# Estimates from a network trained on simulations for known or invented materials

Crystal	Method	ΔEv (BaTe3 relative to Si) [eV]
tetragonal BaTe3 (001)/cubic Si (100) interface	ML-r2SCAN+rVV10 with HSE06 band edges	-0.36